Output of a DFT surrogate for known or invented materials (not simulated directly)

compound	theory	remark	estimated Tauc gap energy ET [eV]
Te15Ag12Si5Se68 glass	ML-r2SCAN with HSE06's shift	a learned potential made the glass; this method failed a lab check	0.83
In0.49Hf0.34B0.17O0.529N0.761 glass	ML-r2SCAN with HSE06's shift	a learned potential made the glass; this method failed a lab check	2.43
Sb29Si14Te57 glass	ML-r2SCAN with HSE06's shift	a learned potential made the glass; this method failed a lab check	0.88
28.2Ga2O3-46.2TiO2-25.6BaO glass (mol%)	ML-r2SCAN with HSE06's shift	a learned potential made the glass; this method failed a lab check	4.55
69ZnO-20WO3-11SiO2 glass (mol%)	ML-r2SCAN with HSE06's shift	a learned potential made the glass; this method failed a lab check	3.87
Zr54Ge25Te21 glass	ML-r2SCAN with HSE06's shift	a learned potential made the glass; this method failed a lab check	2.35
36.7In2O3-43.8ZnO-19.5La2O3 glass (mol%)	ML-r2SCAN with HSE06's shift	a learned potential made the glass; this method failed a lab check	2.69
amorphous Ti63Ba37 oxide	ML-r2SCAN with HSE06's shift	a learned potential made the glass; this method failed a lab check	4.51